Predictions of a model fitted to DFT for real and hypothetical materials (not calculations)

strontium magnesium fluoride (I4$_{1}$/a) by ML-DFT (r2SCAN) → m$_{h}$* 12 m₀
HgZnS (Hg fraction 0.5625)/Hg$_{0.1875}$Zn$_{0.8125}$S$_{0.5}$Se$_{0.5}$ interface, pseudomorphic on GaAs(001) by ML-HSE06 + SOC (remark: this method failed a lab check) → VBO (Hg$_{0.5625}$Zn$_{0.4375}$S − Hg$_{0.1875}$Zn$_{0.8125}$S$_{0.5}$Se$_{0.5}$) -0.1 eV
NaSbO3/La0.5Y0.5ScO3 on SrTiO3(001) by an ML model of a dielectric-dependent hybrid + SOC (remark: this method failed a lab check) → CBO (La$_{0.5}$Y$_{0.5}$ScO$_{3}$ − NaSbO$_{3}$) 3.8 eV
bilayer Mg$_{3}$Sn$_{2}$O$_{5}$(OH)$_{4}$ (space group 185) by ML-r2SCAN+rVV10 (remark: this method failed a lab check) → separation work 0.48 J/m²